# Approximate values from a learned model for possibly hypothetical materials (not calculations)

crystal  space group  system  functional  conduction-band effective mass [m_0]
barium osmium chloride (BaOsCl6)  C2/c  -  ML-r2SCAN+rVV10  17.1
elpasolite Cs2KGdCl6  -  -  ML-r2SCAN+rVV10  17.8
Cd3PbIClO7  P4  -  ML-r2SCAN  0.92
KMnPO4  P-1  -  ML-r2SCAN+U  0.55
Ac2GeCl2  P-3m1  -  ML-r2SCAN+rVV10  0.38
BaBTe2F  P4/mmm  -  ML-r2SCAN+rVV10  0.274
Li6ZnBr6Cl2  Fm-3m  -  ML-r2SCAN+rVV10  0.49
BaTbC4O7  Pc  -  ML-r2SCAN+U  5.1
BaHgPI  P1  -  ML-r2SCAN+rVV10  0.46
Ti2In2Ni2N4O17  R3  carriers: electrons  ML-HSE06 with spin-orbit coupling where it matters, over all directions  8.7
platinum gold fluoride (PtAu2F8)  P-1  -  ML-r2SCAN+rVV10  2.64
AgIn(SO4)2  R-3  -  ML-r2SCAN  0.53